Estimates, from a fitted model

Columns: ML-estimated band gap energy [eV]; ML-estimated highest optical phonon frequency [cm⁻¹]; ML-estimated Debye characteristic temperature [kelvins]; ML-estimated bulk modulus K [GPa]
Rb2SiB4O9: 6.90 1462 455 52
BiCuOPr0.57Se0.43: 0.84 415 196 71
Sr3Cr1.2Mn0.8O8: 1.40 893 372 81
orthorhombic SbRhSe3 (Pnma, No. 62): 0.76 254 226 56
In0.9Ni0.1NbO4: 3.96 856 467 188
MgGeGa2Te6: 0.99 291 186 29.2
RuVS: 0.26 399 431 173
KBSe2: 2.76 886 163 15.3
CoY3Ge5N9O2: 2.68 945 496 149
Ag2CdGeTe3.96Se0.04: 0.74 227 162 41.9
In0.7Ga0.3P: 1.71 352 335 73
tetragonal BiV2YbS8 (I41/amd, No. 141): 0.80 470 234 46.3
Sm2CCl2: 0.40 485 238 39.9
NaSbSe2F6: 2.83 575 199 20.5
NbRbB2Se6: 1.68 765 174 20.8
PdHgCuS4: 1.04 403 219 61
Ba2CrGaS5: 1.86 418 276 54
Mn8.21Fe0.79S8: 2.53 320 320 66
Pb0.52Sn0.48Se: 0.19 62.2 184 49.0
Ba2CuMoO6: 2.03 798 360 113
V3YCa3O12: 3.19 909 468 90
Sr3Ti1.5Zr0.5O5F4: 3.49 780 418 94
Ga0.796Al0.204As0.1Sb0.9: 0.91 331 280 59
MoCdSr2O6: 2.71 805 378 127